ML estimates for possibly hypothetical materials:

ML-DFT (r2SCAN) run on Ti7GeV16O56 (space group R-3) finished: mh = 8.4 m_e
ML-r²SCAN+rVV10 with HSE06 band edges run on P-3m1 TiSe2(0001) on C2/c Ba2ZnO3(010) (remark: this method failed a lab check) finished: Ec − EF at the interface = 3.73 eV
ML-hybrid DFT (HSE06) run on amorphous Ga-Ta-O (cation ratio Ga:Ta = 57:43) (remark: a learned potential made the glass) finished: predicted electronic band gap taking tail states into account = 4.71 eV
ML-r²SCAN+rVV10, averaged at 300 K run on monoclinic C16H13N3O5 (space group P2_1, #4) finished: average hole effective mass = 10.0 m_e
ML-DFT (r2SCAN) run on rhombohedral Sc2BiP(10-14) surface (space group R-3m, #166) finished: workfunction = 4.19 eV
ML-r²SCAN+rVV10 with HSE06 band edges run on KCuS (space group Pnma), Cl on S's site, in the growth that favours it most (remark: further charges may be stable) finished: defect formation energy E^f for a mid-gap Fermi level = 2.46 eV
ML-r²SCAN with hybrid band edges run on amorphous Hf0.8Co0.2O1.16N0.5 on monolayer MoS2 (remark: a learned potential made the glass; this method failed a lab check) finished: conduction band offset (Hf0.8Co0.2O1.16N0.5 minus MoS2) = 1.72 eV
ML-r²SCAN and r²SCAN+rVV10 run on BeHg2CdS4 (space group I-42m) finished: high-frequency dielectric constant ε∞ = 6.90
ML-DFT (r2SCAN) run on monoclinic LaAlInGaO6 (space group Pm, #6) finished: compression modulus = 189 GPa
ML-HSE06+SOC run on InxGa1−xSb (x = 0.5)–AlxGa1−xSb (x = 0.625) heterointerface, (001) orientation, at the in-plane lattice constant of GaSb (remark: this method failed a lab check) finished: ΔEc (Al0.625Ga0.375Sb relative to In0.5Ga0.5Sb) = 0.56 eV
ML-r²SCAN+rVV10 run on MgC2O4·4H2O (space group P3121) finished: electron effective mass = 8.8 m_e
ML-r²SCAN+rVV10 with HSE06 band edges run on ferroelectric orthorhombic ZrO2(110) on a PtS2(0001) substrate finished: ΔEv (ZrO2 relative to PtS2) = -1.02 eV
ML-DFT (r2SCAN) run on Yb12Al9Bi2SbAs (space group P-1), (001) surface finished: energy of adsorption of NH3 (r²SCAN meta-GGA) = -0.91 eV
ML-r²SCAN+U run on Ba4Zn6FeSi8Ni9O36 (space group P-1) finished: electron effective mass = 5.3 m_e
ML-DD-RSH-CAM run on monoclinic Ba3P3N7 (space group P2/c, #13), vacant N site (remark: further charges may be stable) finished: E(+/0) - E_VBM = 2.97 eV
ML-r²SCAN+rVV10 run on amorphous As-Ge-Se-S (26 at.% Ge, 21 at.% Se and 17 at.% S, balance As) (remark: a learned potential made the glass) finished: volumetric mass density = 4.24 g/cm^3
ML-DFT (r2SCAN) run on Ta3Tl/a-HfO2 interface (remark: a learned potential made the glass) finished: rigid work of separation = 1.35 J/m2
ML-DFT (r2SCAN) run on monoclinic Pd2Pt4Ag (space group C2/m, #12) finished: compression modulus = 214 GPa
ML-r²SCAN+rVV10 with HSE06 band edges run on rhombohedral Ac2La3BiTe9 (space group R3m, #160), Bi-on-La antisite defect, growth conditions giving the lowest defect formation energy (remark: further charges may be stable) finished: defect formation energy E^f for a mid-gap Fermi level = 0.12 eV
ML-r²SCAN+rVV10 run on P63/mmc Co(10-10) on I-43d Bi4Si3O12(110), fit 2 (remark: this method failed a lab check) finished: separation work = 1.36 J/m2
ML-r²SCAN with HSE06 band edges run on zircon-type YVO4, N substituting for O (remark: further charges may be stable) finished: E(0/-) - E_VBM = 2.30 eV
ML-r²SCAN+rVV10 run on trigonal HoAl3Sb4Te3Se9 (space group P3, #143) finished: elastic shear modulus = 13.0 GPa
ML-r²SCAN+rVV10 run on orthorhombic CsLuMgTe3 (space group Cmcm, #63), at 300 kelvin finished: κ_lat without phonon-isotope scattering = 1.17 W m-1 K-1
ML-hybrid DFT (HSE06) run on KMoS4 (space group P2) finished: predicted band gap Eg = 1.95 eV
ML-PBE0 run on monoclinic Ca3PbMn8F40 (space group Cm, #8) finished: high-frequency dielectric constant ε∞ = 2.26
ML-DFT (r2SCAN) run on ZrMgSi2 (space group Cmcm) finished: enthalpy of formation = -0.45 eV per atom
ML-DFT (r2SCAN) run on cubic Li8ThTi7O16 (space group Fd-3m, #227), neutral vacant Li site, under lithium-rich conditions finished: formation energy = 0.87 eV
ML-r²SCAN+rVV10 run on monoclinic Sn3B4O9(30-2) surface (space group P2_1/c, #14) finished: ionization energy = 5.70 eV
ML-DFT (r2SCAN) run on hexagonal TiZn8Pt6Au8 (space group P6_3mc, #186) finished: compression modulus = 163 GPa
ML-r²SCAN+rVV10 run on monoclinic TlAsO(201) surface (space group C2, #5) finished: ionization energy = 4.56 eV
ML-DFT (r2SCAN) run on triclinic Sb5C2Cl9 (space group P-1, #2) finished: enthalpy of formation = -0.70 eV per atom
ML-r²SCAN+rVV10 run on Ni2P2Se3Te3 (space group P1) finished: elastic shear modulus = 18.4 GPa